Throughout this document, values are a machine-learned model's estimates of what the named functional would produce, not calculations or measurements. Some random noise has been added.

Entry for the Na–Ag complex (Na<sub>Si</sub>–Ag<sub>i</sub>) in diamond cubic silicon: ML-predicted HSE pairing energy (positive if bound) for neutral defects = about 2.8 eV.
In this work, the association energy (positive if bound) for neutral defects for the complex formed by scandium on a lattice site and a manganese interstitial in diamond cubic Si (Fd-3m) at the ML-predicted HSE level is 1.7 eV.
ML-predicted HSE puts the sequential binding energy (energy with which the preformed neutral cluster holds one further neutral interstitial) for molybdenum at an interstitial site bound to a dopant-vacancy complex of composition S2V in Ge (germanium) at 2.70 eV.
When Fe on the Si site paired with the Co interstitial in zinc blende GeSi (F-43m, no. 216, ordered alloy structure) is treated with ML-predicted HSE, the binding energy (positive if they attract) (between neutral defects) is 2.0 eV.
